Compound  Space group  Case  Method  Remark  Result
Sb2O3  Pccn  Fe on Sb's site  ML-r²SCAN with HSE06 band edges  further charges may be stable  acceptor ionization energy (-/0) 1.32 eV
In2FeF6  P-1  -  ML-r²SCAN+U and HSE06  -  high-frequency dielectric constant 3.04